# Neural-network predictions for real and hypothetical materials

compound & symmetry & system & theory & remark & result \\
\hline
KCo$_2$W$_2$O$_{10}$H$_3$ & C2/m & (001) surface plane & ML-r2SCAN+U & - & offset of occupied surface levels above the VB edge 0.18 eV \\
BaVOF$_5$ & Pbcm & - & ML-r2SCAN + spin-orbit coupling & - & α (VB spin splitting) 0.000 eV Å \\
non-crystalline Ta$_{0.7}$Nb$_{0.22}$Al$_{0.08}$O$_{2.42}$ & - & - & ML-r2SCAN+rVV10 & a learned potential made the glass & average cation coordination 5.5 \\
Ag$_2$TiTeO$_6$ & R3 & - & ML-r²SCAN & - & polaron-renormalised hole mass 7 m₀ \\